# Output of a DFT surrogate for materials that may not exist (not first-principles results)

ML-DFT (r2SCAN) run on Mg4HgS5 [I-4m2], Hg and Mg on each other's sites, charge: 0 finished: energy cost of swapping two nearby atoms = -0.12 eV
ML-DFT (r2SCAN) run on Cu3 S4 Sb1 [I-42m], Cu_Sb + Sb_Cu antisite pair, charge: 0 finished: energy cost of swapping two nearby atoms = 1.64 eV
ML-DFT (r2SCAN) run on Ag2 Cu1 Sc2 Zr7 [Pm], Ag_Zr + Zr_Ag antisite pair, charge: 0 finished: energy cost of swapping two nearby atoms = 0.63 eV
ML-DFT (r2SCAN) run on Si3 V1 [Pm-3m], Si–V antisite pair, charge: 0 finished: energy cost of swapping two nearby atoms = 2.66 eV
ML-r²SCAN+U run on Ag1 Fe1 La1 O6 W1 [P2_1], La_Ag + Ag_La antisite pair, charge: 0 finished: energy cost of swapping two nearby atoms = 1.17 eV
ML-DFT (r2SCAN) run on In5 Ni1 Y3 [P-62m], In_Ni + Ni_In antisite pair, charge: 0 finished: energy cost of swapping two nearby atoms = 1.13 eV
ML-DFT (r2SCAN) run on C3 Nb2 Ti2 [C2/m], Ti_Nb + Nb_Ti antisite pair, charge: 0 finished: energy cost of swapping two nearby atoms = 0.09 eV
ML-r²SCAN+rVV10 run on Sr5Sb2O2 [P4/mmm], Sb and Sr on each other's sites, charge: 0 finished: energy cost of swapping two nearby atoms = 7.04 eV
ML-DFT (r2SCAN) run on Ba1 Ge2 Ni1 Ru1 [I-4m2], Ba_Ni + Ni_Ba antisite pair, charge: 0 finished: energy cost of swapping two nearby atoms = 5.33 eV
ML-DFT (r2SCAN) run on SnSi2O5 [P-1], Sn and Si on each other's sites, charge: 0 finished: energy cost of swapping two nearby atoms = 2.49 eV
ML-DFT (r2SCAN) run on Ga3CoNiGe3 [P-1], Ge and Ni on each other's sites, charge: 0 finished: energy cost of swapping two nearby atoms = 1.43 eV
ML-DFT (r2SCAN) run on Y4Al2O9 (YAM) [P2_1/c], Al_Y + Y_Al antisite pair, charge: 0 finished: energy cost of swapping two nearby atoms = 2.88 eV